According to ML-r2SCAN meta-GGA, amorphous As75La25 oxide (remark: a learned potential made the glass) has an estimated E_gap (incl. tail states) of 3.51 eV.
At the ML-r2SCAN meta-GGA level, amorphous Si83Al17 oxynitride with 5% N (remark: a learned potential made the glass) shows an estimated E_gap (incl. tail states) of 4.52 eV.
According to ML-HSE06 hybrid DFT, amorphous 97.4GeO2-2.6Ta2O5 (mol%) (remark: a learned potential made the glass) has an estimated E_gap (incl. tail states) of 4.87 eV.
At the ML-r2SCAN meta-GGA level, amorphous Sc0.5Si0.5O1.339N0.274 (remark: a learned potential made the glass) shows an estimated E_gap (incl. tail states) of 3.40 eV.
At the ML-HSE06 hybrid DFT level, amorphous Y0.54Si0.34La0.12O1.342N0.219 (remark: a learned potential made the glass) shows an estimated E_gap (incl. tail states) of 4.51 eV.
According to ML-HSE06 hybrid DFT, amorphous La0.4Mg0.29Si0.26Ti0.05O0.902N0.405 (remark: a learned potential made the glass) has an estimated E_gap (incl. tail states) of 3.66 eV.
At the ML-r2SCAN+D3 level, amorphous Sb18S61Te21 (remark: a learned potential made the glass) shows an estimated electronic gap not counting tail states of 1.15 eV.
At the ML-r2SCAN+D3 level, amorphous As23Te8S57Se12 (remark: a learned potential made the glass) shows an estimated electronic gap not counting tail states of 1.76 eV.
According to ML-HSE06 hybrid DFT, amorphous Si65Al28Y7 oxide (remark: a learned potential made the glass) has an estimated E_gap (incl. tail states) of 5.87 eV.
According to ML-r2SCAN+D3, amorphous Sb22Ge23Ga18Se37 (remark: a learned potential made the glass) has an estimated electronic gap not counting tail states of 1.31 eV.
At the ML-r2SCAN meta-GGA level, amorphous 78SiO2-14Ta2O5-7.9Al2O3 (mol%) (remark: a learned potential made the glass) shows an estimated E_gap (incl. tail states) of 3.84 eV.
According to ML-r2SCAN meta-GGA, amorphous Si0.8Sr0.2O1.354N0.297 (remark: a learned potential made the glass) has an estimated E_gap (incl. tail states) of 3.60 eV.
At the ML-HSE06 hybrid DFT level, amorphous As28Sb12Ga8Te35S17 (remark: a learned potential made the glass) shows an estimated electronic gap not counting tail states of 1.55 eV.
At the ML-r2SCAN meta-GGA level, glassy Si17.1Ta15.8O53.7N13.4 (remark: a learned potential made the glass) shows an estimated E_gap (incl. tail states) of 2.71 eV.
At the ML-r2SCAN meta-GGA level, amorphous Sb oxynitride with 17% N (remark: a learned potential made the glass) shows an estimated E_gap (incl. tail states) of 2.18 eV.
According to ML-r2SCAN meta-GGA, amorphous Si0.54Sr0.29Ta0.17O1.373N0.281 (remark: a learned potential made the glass) has an estimated E_gap (incl. tail states) of 3.19 eV.
At the ML-HSE06 hybrid DFT level, amorphous Si0.53Ti0.33Y0.14O1.287N0.429 (remark: a learned potential made the glass) shows an estimated E_gap (incl. tail states) of 3.31 eV.
At the ML-r2SCAN meta-GGA level, amorphous Ge0.75Sc0.25O1.633N0.161 (remark: a learned potential made the glass) shows an estimated E_gap (incl. tail states) of 3.21 eV.
According to ML-HSE06 hybrid DFT, amorphous 39.8Al2O3-43.8SiO2-16.4La2O3 (mol%) (remark: a learned potential made the glass) has an estimated E_gap (incl. tail states) of 5.53 eV.
According to ML-r2SCAN meta-GGA, amorphous 76.5SiO2-23.5Ta2O5 (mol%) (remark: a learned potential made the glass) has an estimated E_gap (incl. tail states) of 4.10 eV.
At the ML-r2SCAN+D3 level, amorphous As28Se72 (remark: a learned potential made the glass) shows an estimated electronic gap not counting tail states of 1.62 eV.
At the ML-HSE06 hybrid DFT level, amorphous Ge32As30Te31Se7 (remark: a learned potential made the glass) shows an estimated electronic gap not counting tail states of 1.40 eV.
At the ML-r2SCAN meta-GGA level, amorphous La41Al38Y11Si10 oxide (remark: a learned potential made the glass) shows an estimated E_gap (incl. tail states) of 4.22 eV.
According to ML-HSE06 hybrid DFT, amorphous Si0.47Sc0.43Al0.1O1.487N0.165 (remark: a learned potential made the glass) has an estimated E_gap (incl. tail states) of 4.75 eV.